These calculated values have been blurred a little, so none is exact.

We report the approximate DFT-HSE06 metastable (−1/−2) thermodynamic transition level below the conduction band edge for Hf on Ga's site next to a vacancy of Ga in beta-Ga2O3 (C2/m) (remark: Hf_Ga–v_Ga can rearrange into a lower defect) as about 2.7 eV.
When a complex of a vacancy on the O sublattice and Si incorporated on the Ge sublattice in α-quartz germanium dioxide (P3$_1$21) is treated with approximate DFT-HSE06, the metastable (+1/0) thermodynamic transition level below the conduction band edge is 2.58 eV.
We consider a complex of H in an interstitial position and P incorporated on the Si sublattice in zinc-blende silicon carbide, for which the approximate DFT-HSE06 metastable (+2/+1) thermodynamic transition level below the conduction band edge is about 0.87 eV.
With approximate DFT-HSE06, the metastable (0/−1) thermodynamic transition level below the conduction band edge for a complex of interstitial O and Y incorporated on the La sublattice in hexagonal lanthanum oxide is 2.1 eV.
In the approximate DFT-HSE06 description of a complex of Sc incorporated on the Zr sublattice and Mg incorporated on the Zr sublattice in monoclinic zirconia, the metastable (−2/−3) thermodynamic transition level below the conduction band edge is 3.7 eV.
For the metastable (−5/−6) thermodynamic transition level below the conduction band edge of a complex of a vacancy on the Hf sublattice and W incorporated on the Hf sublattice in HZO (Pc, ordered alloy phase) (remark: W_Hf–v_Hf(-5) may not be converged; W_Hf–v_Hf can rearrange into a lower defect; a level of W_Hf–v_Hf may be missing), approximate DFT-HSE06 yields about -0.32 eV.
For the metastable (+1/0) thermodynamic transition level below the conduction band edge for F on O's site next to P on Si's site in alpha-quartz SiO2 (P3221), the approximate DFT-HSE06 value is about 5.1 eV.
In approximate DFT-HSE06, the metastable (0/−1) thermodynamic transition level below the conduction band edge associated with interstitial O in alpha-alumina (R-3c) is 3.83 eV.
Note on a complex of H in an interstitial position and P incorporated on the Si sublattice in α-quartz silica (P3$_2$21): metastable (+1/0) thermodynamic transition level below the conduction band edge with approximate DFT-HSE06 is about 5.41 eV.
For the metastable (−3/−4) thermodynamic transition level below the conduction band edge for a complex of a vacancy on the Si sublattice and Hf incorporated on the Si sublattice in quartz (silica) (P3$_2$21) (remark: Hf_Si–v_Si(-4) can rearrange into a lower defect; Hf_Si–v_Si(-4) has rearranged away from the named sites; Hf_Si–v_Si(-4) may not be converged; Hf_Si–v_Si can rearrange into a lower defect), the approximate DFT-HSE06 value is about 2.3 eV.
The approximate DFT-HSE06 number for the metastable (+5/+4) thermodynamic transition level below the conduction band edge of C on O's site next to Hf on Ga's site in beta-Ga2O3 (C2/m) (remark: C_O–Hf_Ga(+5) may not be converged; the host may rearrange around C_O–Hf_Ga(+5)) is about 2.45 eV.
For reference, the approximate DFT-HSE06 metastable (+1/0) thermodynamic transition level below the conduction band edge for Mg on Zn's site next to N on O's site in InGaZnO4 (P2/m, an ordered alloy) is 2.2 eV.
Approximate DFT-HSE06 puts the metastable (+1/0) thermodynamic transition level below the conduction band edge for As on Si's site next to interstitial H in α-quartz SiO2 (P3221) at 6.1 eV.
If approximate DFT-HSE06 is used for a complex of N incorporated on the O sublattice and F incorporated on the O sublattice in zircon-type ZrSiO$_4$, the resulting metastable (0/−1) thermodynamic transition level below the conduction band edge is about 0.24 eV.
The metastable (0/−1) thermodynamic transition level below the conduction band edge obtained with approximate DFT-HSE06 for N on O's site next to Zr on La's site in hexagonal La2O3 (P-3m1) is about 0.25 eV.
